Surrogate-model predictions

We ran ML-DFT-HSE06 on a nearest-neighbor S(Si)–Se(C) pair in zinc-blende silicon carbide and found that its pair binding energy for S(Si) (q = 0) + Se(C) (q = +2) ⇌ (S(Si)–Se(C)) (q = +2) (energy cost of separating the pair) is 1.2 eV.

When a nearest-neighbor Si(O)–Zr(Hf) pair in monoclinic hafnium oxide in P21/c is calculated with ML-DFT-HSE06, the pair binding energy for Si(O) (q = 0) + Zr(Hf) (q = 0) ⇌ (Si(O)–Zr(Hf)) (q = 0) (energy cost of separating the pair) is 0.16 eV.